These notes report only estimates from a machine-learned model of what the named methods would give, not calculations or measurements. Some random noise has been added.

The table lists the ML-r2SCAN dopant segregation energy for Zr5Ge3 (Mn5Si3 type) on Si(001) with As on the Si sublattice at the interface (remark: an idealized interface) as about -1.0 eV.
The table lists the ML-r2SCAN best-site segregation energy for interstitial Cl at the interface of Ge(001) with an overlayer of YGe (remark: an idealized interface) as -2.86 eV.
For an interstitial vanadium atom next to Ni occupying one Si site in HfSiO4 (I41/amd), we find the ML-HSE06 complex binding energy (sum of the two neutral formation energies minus that of the neutral pair) to be 8.1 eV.
The segregation energy per dopant atom that ML-r2SCAN assigns to B on a host lattice site at the junction of HfGe2 and Si(110) (remark: an idealized interface) is about -0.9 eV.
What does ML-r2SCAN give for the work of separation (relaxed, with the impurity staying on whichever surface gives the lower energy) of the Ag(111)/rhenium diboride-type ReB2(11-20) interface after the addition of a sheet density of 2.7e14 Ti atoms per cm² (remark: not checked against measurements)? 1.98 J/m².
Note that the ML-HSE06 binding energy (energy released when two neutral defects form a neutral pair) for one N atom in place of a host O atom and the Ta interstitial side by side in tetragonal SrTiO3 is about 3.2 eV.
[ML-r2SCAN] The relaxed film-substrate work of separation for NiGe(011) (MnP structure) coated with Sb(0001), with an amount of Si equivalent to 1.78 ML at the boundary (remark: not checked against measurements) is 0.44 J/m2.
We report the ML-r2SCAN relaxed separation work for the Ni(001)/HfO2(001) (baddeleyite structure) stack with Ti impurities at 5.7e14 cm⁻² between the layers (remark: not checked against measurements) as 1.8 J/m2.
